Machine-learning estimates, not calculations

Compound & Symmetry & System & Theory & Remark & Result \\
\hline
CdTe & - & -3 state of diffusing N interstitials, zinc-blende & estimated r2SCAN & - & migration enthalpy 1.41 eV \\
ZB InP & - & complex of a single Nb atom replacing In and H at an interstitial site at nearest-neighbour separation & ML-estimated HSE06 & - & neutral-state association energy 0.72 eV \\
SiC & F-43m & -2 state of C-site In with an adjacent C vacancy, 3C & ML-r2SCAN & - & kinetic barrier to long-range diffusion 5.51 eV \\
wurtzite ZnO & - & interstitial H atom as a nearest neighbour of an interstitial Fe atom & estimated HSE06 & shallow levels aren't counted & +3/+2 level, VBM-referenced 0.84 eV \\
rutile GeO2 & P42/mnm & Be on Ge's site next to Sc on Ge's site & ML-estimated HSE06 & shallow levels aren't counted & 0/-1 level relative to the VBM 0.93 eV \\
β-Si3N4 & - & interstitial Be atom adjacent to Ge substituting for Si & ML-predicted HSE06 & - & binding energy (positive if they attract) (Fermi level at the valence band's top) 0.12 eV \\
In2O3 & - & 0 state of Ru_int, bixbyite & estimated r2SCAN & - & migration enthalpy 1.42 eV \\
rock-salt MgO & - & Ba_Mg substitution paired with N on the O site & ML-estimated HSE06 & - & fixed-charge binding energy (q = 0) 0.32 eV \\
cubic Sc2O3 & Ia-3 & Cr_i defect directly beside Ti at a site normally held by Sc & estimated HSE06 & - & energy released by the reaction Ti_Sc(-1) + Cr_i(-1) → Ti_Sc–Cr_i(-2) 0.53 eV \\
β-Ga2O3 & - & N atom at an interstitial site with charge -1 & ML-HSE06 & - & migration barrier 1.49 eV \\
wurtzite GaN & - & single Mg atom replacing Ga directly beside a single Ta atom replacing Ga & estimated HSE06 & - & binding energy (positive if they attract) (Mg_Ga(-1) + Ta_Ga(+2) → Mg_Ga–Ta_Ga(+1)) 1.04 eV \\
Hf0.5Zr0.5O2 in hafnia's polar orthorhombic form, with Hf and Zr in alternate (001) planes & - & single Y atom replacing Hf in the first coordination shell of B at a site normally held by Zr & ML-predicted HSE06 & shallow levels aren't counted & transition level above valence band (-2/-4) 5.5 eV \\